A fitted model's guesses for real and hypothetical materials

Ge₀.₄₆₈₇₅Si₀.₅₃₁₂₅/Ge₀.₅₆₂₅Si₀.₄₃₇₅ heterojunction, (001) orientation, at the in-plane lattice constant of Si₀.₅Ge₀.₅ by ML-HSE06 + spin-orbit coupling (remark: this method failed a lab check) => electron barrier from the first layer into the second 0.08 eV
monoclinic ScPSe₃ [P2₁/c] by ML-r2SCAN+rVV10 => formation energy -0.98 eV per atom
rhombohedral Ti₇Hg₂O₁₆ [R3̄], migration of the Hg vacancy, ion charge: 2, path: the easiest by ML-r2SCAN on a learned potential's paths => migration barrier 1.16 eV
Fr3KCa2At8 [R-3] by ML-r2SCAN+rVV10 => mean lattice thermal conductivity with one isotope of each element at 300 K by the Boltzmann equation in r2SCAN 0.266 W/(m K)
amorphous 61.1ZrO₂·16La₂O₃·11.8P₂O₅·11.1Al₂O₃ by ML-r2SCAN+rVV10 (remark: a learned potential made the glass) => Young's modulus 99 GPa
tetragonal Be₁₆Ge₁₅BiAs₃₂ [P4̄] by ML-r²SCAN => bulk modulus 74 GPa
La0.5Bi0.5AlO3/LaGa0.5Sc0.5O3 on KTaO3(001) by an ML model of a dielectric-dependent hybrid + spin-orbit coupling (remark: this method failed a lab check) => electron barrier from the first layer into the second 2.13 eV
amorphous Hf₀.₄₅Si₀.₃Al₀.₂₅O₀.₇₅N₀.₇₅ by ML-r2SCAN+rVV10 (remark: a learned potential made the glass) => formation energy -2.35 eV/atom
PbTi(MgO3)2 [Cmc21] by ML-G0W0 with spin-orbit coupling => estimated band gap 3.48 eV
cubic Ca₂SbPdPt [F4̄3m] by ML-r²SCAN => shear modulus 26.4 GPa
tetragonal AgTiHfH₃ [P4/nmm] by ML-r²SCAN => bulk modulus 137 GPa
amorphous Hf71Ti17Al12 oxide by ML-r2SCAN+rVV10 (remark: a learned potential made the glass) => density 8.05 g/cm³
BaAu₂O₄(100) [I4₁/a]/CaP(101̄0) [P6̄2m] stack by ML-r2SCAN+rVV10 with HSE06 band edges => valence offset (film less substrate) -1.64 eV
SiC₂N₄(100) [Pn3̄m]/LiF(100) [Fm3̄m] stack by ML-r2SCAN+rVV10 with HSE06 band edges => valence offset (film less substrate) 2.78 eV
RaSi4Au2S16 [C2] by ML-r²SCAN => formation energy -0.58 eV per atom
monoclinic Ra₃As₄S₉ [P2₁/c] by ML-r2SCAN+rVV10 => hole mass 2.55 m_e
FrTaI6 [R-3], (11-20) surface by an ML model of the study of adsorption in HSE06 (starting from r2SCAN+rVV10's structures) => adsorption energy of CO by HSE06 -0.09 eV
monoclinic Sr₃AgNa₂O₆ [C2/m] by ML-r2SCAN+U => estimated band gap 0.28 eV
TaAl9VGa2PdRu [P2/m] by ML-r²SCAN => plasma frequency 2.93 eV
orthorhombic Ta₂YN₄(1 1 0) [Cmcm] by ML-GGA-PBEsol => surface energy 1.82 J/m²
two-layer Ni₂AsS₂ by ML-r2SCAN+rVV10 (remark: this method failed a lab check) => work of separation 0.454 J/m²
cubic PdRhCo₆(1 1 1) [Fm3̄m] by ML-RPBE => adsorption energy of O by RPBE 0.01 eV
tetragonal ZnLi₂Br₄ [I4̄] by ML-r2SCAN+rVV10 => hole mass 2.42 m_e
orthorhombic AlPd₂Ba₂ [Fdd2], diffusion of interstitial Pd, path: the easiest by ML-r2SCAN on a learned potential's paths => migration barrier 0.52 eV